Machine-learning estimates, not calculations

Crystal; Space group; Case; Functional; Remark; Result
bixbyite Sc2O3; -; interstitial Lu (Lu_i) diffusion, singly positive; surrogate DFT-HSE06; -; migration barrier 1.93 eV
c-BN; -; Mo_B–Ti_B; estimated DFT-HSE06; -; pair binding energy (energy released on pairing) for Mo_B′ + Ti_B× -> (Mo_B–Ti_B)′ 1.71 eV
3C-SiC; -; interstitial vanadium diffusion, net charge +4; estimated DFT-r2SCAN; -; migration barrier 2.99 eV
cubic BAs; -; Hf_B–H_i; ML-DFT-HSE06; -; pair binding energy (energy released on pairing) for Hf_B• + H_i× -> (Hf_B–H_i)• 0.41 eV
ZrHfO4; #7; Li_Zr–Ta_Zr, modeled as an ordered alloy; ML-estimated DFT-HSE06; shallow levels aren't counted; E(3-/4-) - E_VBM 5.51 eV
alpha-Al2O3; #167; Hf_Al–Cr_i; estimated DFT-HSE06; shallow levels aren't counted; E(+/0) - E_VBM 6.31 eV
HfO2; Pca21; Be on Hf's site next to interstitial Fe; ML-estimated DFT-HSE06; shallow levels aren't counted; E(3+/2+) - E_VBM 0.65 eV
rhombohedral perovskite AlLaO3; -; Mo_La–F_i; ML-estimated DFT-HSE06; -; pair binding energy (energy released on pairing) for neutral pair from neutral constituents 3.09 eV
ZnTe; -; Fe_Zn–Ta_Zn; surrogate DFT-HSE06; shallow levels aren't counted; E(+/0) - E_VBM 1.68 eV
β-Si3N4; -; Si_N–Zn_Si; ML-estimated DFT-HSE06; -; pair binding energy (energy released on pairing) for Si_N•• + Zn_Si× -> (Si_N–Zn_Si)•• 6.11 eV
AlN; -; Na_Al–Te_N; ML-DFT-HSE06; shallow levels aren't counted; E(+/0) - E_VBM 1.78 eV
C54 TiSi2; -; vacancy-assisted diffusion of substitutional Fe on Si sites; surrogate DFT-r2SCAN; -; migration barrier 1.28 eV